{"compound": "Be2CuBS4", "space_group": "Pmn2_1, #31", "system": "(100) facet, from the bulk band edges", "method": "ML-r2SCAN+rVV10", "ionization potential [eV]": 5.80}
{"compound": "NbN(100)–1L PbI2 interface", "method": "ML-r2SCAN+rVV10", "unrelaxed work of adhesion [J m-2]": 1.02}
{"compound": "Hf7Te8", "space_group": "P4mm, #99", "system": "(110) facet", "method": "ML-r²SCAN", "work function φ [eV]": 3.86}
{"compound": "TiAlPrRaO6", "space_group": "P2_1/m, #11", "method": "ML-r²SCAN", "remark": "4f levels left out", "estimated bandgap energy [eV]": 3.13}
{"compound": "ordered In0.75Al0.25N", "space_group": "Cm, #8", "system": "In_{i}", "method": "ML-HSE", "remark": "further charges may be stable", "trap level Et − Ev (0/+) [eV]": 1.39}
{"compound": "V2AlC on Ge(110)", "method": "ML-r²SCAN", "interfacial energy γ [J m-2]": 0.66}
{"compound": "rubidium cyanate (RbOCN)", "space_group": "Pnma, #62", "method": "ML-r²SCAN", "high-frequency relative permittivity": 2.27}
{"compound": "HfNiLa2O6", "space_group": "P2_1/c, #14", "system": "(010) facet", "method": "an ML model of the study of adsorption in HSE06 (starting from r2SCAN's structures)", "DFT-HSE06 adsorption energy of atomic hydrogen [eV]": -0.26}
{"compound": "GaAs0.875P0.125/In0.0625Al0.5Ga0.4375As0.375Sb0.625 on GaSb(001)", "method": "ML-HSE06 with spin–orbit coupling", "remark": "this method failed a lab check", "Ev(GaAs0.875P0.125) - Ev(In0.0625Al0.5Ga0.4375As0.375Sb0.625) [eV]": 0.07}
{"compound": "NiTiGeO5", "space_group": "P-1", "method": "ML-r2SCAN+U", "electron band mass [m₀]": 3.2}
{"compound": "CuZn2B6N2O9", "space_group": "P1, #1", "system": "In_{Zn}", "method": "ML-r2SCAN with HSE06 band edges", "remark": "further charges may be stable", "trap level Et − Ev (−/0) [eV]": 3.65}
{"compound": "Si1−xGex (x = 0.5625)/Si1−xGex (x = 0.8125) heterojunction, (001) orientation, at the in-plane lattice constant of Ge0.9Sn0.1", "method": "ML-HSE06 with spin–orbit coupling", "remark": "this method failed a lab check", "Ev(Si0.4375Ge0.5625) - Ev(Si0.1875Ge0.8125) [eV]": -0.12}
{"compound": "ScBiAs2O8", "space_group": "I-4m2, #119", "method": "ML-r²SCAN", "static dielectric constant": 18.7}
{"compound": "solid solution of sulfur in platinum at a temperature of 900 K", "method": "ML-r²SCAN", "ΔG_seg at grain boundaries [eV]": -1.14}
{"compound": "Sr4Pt2Zn3", "space_group": "C2/m", "system": "(010) surface", "method": "ML-r²SCAN", "work function φ [eV]": 2.68}
{"compound": "PtSi2", "space_group": "Fm-3m, #225", "system": "(111) facet", "method": "ML-r²SCAN", "adsorption energy of CO calculated with the r²SCAN functional [eV]": -0.38}
{"compound": "Pm-3m Sc3InN(111) on I4/mcm Nb5Ge3(110)", "method": "ML-r2SCAN+rVV10", "remark": "this method failed a lab check", "W_sep [J m-2]": 3.72}
{"compound": "AgAmFr2Te4O15", "space_group": "R3, #146", "method": "ML-HSE", "high-frequency relative permittivity": 3.80}
{"compound": "Tc4Cu6Ga3Zr5", "space_group": "C2, #5", "method": "ML-r²SCAN", "electrical resistivity at 300 K [μΩ cm]": 117}
{"compound": "Na4Sc4N7F4", "space_group": "P1", "method": "ML-r²SCAN", "ΔHf [eV/atom]": -1.95}
{"compound": "Ca4Sb2O(001) covered by rhombohedral CuAlO2(01-12)", "method": "ML-r2SCAN+rVV10", "remark": "this method failed a lab check", "W_sep [J m-2]": 0.71}
{"compound": "Rh9Ga6In5Cr3Mg", "space_group": "Pc, #7", "system": "(101) facet", "method": "ML-r²SCAN", "adsorption energy E_ads of O at the r2SCAN level [eV]": -0.75}
{"compound": "Ta6Mn6Al3MoW8", "space_group": "Pm", "method": "ML-r²SCAN", "bulk elastic modulus [GPa]": 212}
{"compound": "BaxCa1−xTiO3 (x = 0.5)/KTaO3 heterojunction, (001) orientation, at the in-plane lattice constant of KTaO3", "method": "an ML model of a dielectric-dependent hybrid with spin–orbit coupling", "remark": "this method failed a lab check", "Ev(Ba0.5Ca0.5TiO3) - Ev(KTaO3) [eV]": 0.33}
{"compound": "ZrRu24Pt3Au20", "space_group": "P-62m", "method": "ML-r²SCAN", "estimated bandgap energy [eV]": 0.00}
{"compound": "HfSc4N5", "space_group": "R-3m, #166", "system": "(10-17) facet", "method": "ML-RPBE", "OOH adsorption energy (RPBE) [eV]": 2.02}
{"compound": "BiAlS3", "space_group": "Pm", "method": "ML-r2SCAN+rVV10", "remark": "without LO-TO splitting", "highest Γ-point phonon frequency [cm^-1]": 466}
{"compound": "calcium monoaluminate (CaAl2O4)", "space_group": "P2_1, #4", "system": "Mg_{Al}, at the allowed chemical potentials that minimize its formation energy", "method": "ML-r2SCAN with HSE06 band edges", "remark": "further charges may be stable", "formation energy ΔEf with the Fermi level at the center of the bandgap [eV]": 1.00}
{"compound": "Al3V4Ce2", "space_group": "Cmce, #64", "system": "(100) facet", "method": "ML-RPBE", "DFT (RPBE) adsorption energy for H* [eV]": -0.69}
{"compound": "Sn4Ba", "space_group": "I4/mmm, #139", "method": "ML-r²SCAN", "estimated bandgap energy [eV]": 0.00}
{"compound": "Sc3Rh4Al", "space_group": "P4/nmm", "method": "ML-r²SCAN", "bulk elastic modulus [GPa]": 163}
{"compound": "GaTlCs2As2", "space_group": "Ibam, #72", "system": "(130) facet", "method": "ML-r2SCAN+rVV10", "ionization potential [eV]": 2.32}